Estimates, from a fitted model

For each compound: ML-estimated E_g [eV]; ML-estimated shear modulus [GPa]; ML-estimated Debye temperature [K]; ML-estimated thermal conductivity [W m⁻¹ K⁻¹]
K2NbCoO4: 2.4 24.6 315 1.8
LiGa2Co3O8: 2.0 71 520 5.4
Ga0.938In0.062As0.1Sb0.9: 0.63 32.6 269 7.6
Rb0.46Cs0.54LaS2: 3.7 21.9 231 1.5
AgSbP2S6: 2.0 15.0 218 1.0
Rb2TeWS6 (space group P21/c): 2.0 9.4 166 0.8
In0.01Ga0.99P: 2.3 54 440 52
Fe0.153La0.017ZrSe2: 0.50 26.0 233 2.0
Cu2AgSbSe4: 0.45 18.4 208 1.1
KAg2BiS3: 1.5 13.0 172 0.36
Ag1.8PH4.2S5Cl: 3.1 7.9 198 0.55
As0.14P0.86: 0.21 22.2 294 12
Sn0.97V0.03S2: 2.0 20.7 227 3.8
Ba9Cu7I2O15: 1.4 31.0 278 1.7
Tl0.9In0.9Ge0.1Se2: 1.7 13.1 150 0.44
Ba2Ti4O9F2: 3.2 56 447 2.1
B0.2O0.8: 4.3 10.8 328 5.5
KSb0.1As0.9: 1.0 8.9 187 0.80
K2SnS3: 2.8 8.9 195 1.2
NbNa2AgS4: 2.6 9.0 193 1.0
Na2MgSi2S6: 3.8 15.4 301 1.4
GaCuSe1.58O0.42: 1.7 29.7 263 2.0
AgCdAsS0.9O2.1: 2.4 18.8 219 0.68
InP0.43Sb0.57: 0.45 26.6 233 5.6
Cl3GaI3KNi: 2.0 6.7 138 0.8
LiCdPrO3: 3.7 48.4 373 2.1
CsTbV4O12: 2.5 24.7 319 2.2
BiSe2: 0.72 14.8 150 1.1
Cu6AsO5Cl: 2.1 21.7 268 1.3
Sr2.4Sm1.6Bi3: 0.04 23.3 166 1.0
Ho2Rb9In3P8: 1.3 11.8 185 1.0
Rb0.05K0.95F (space group No. 225): 10.4 15.9 319 4.1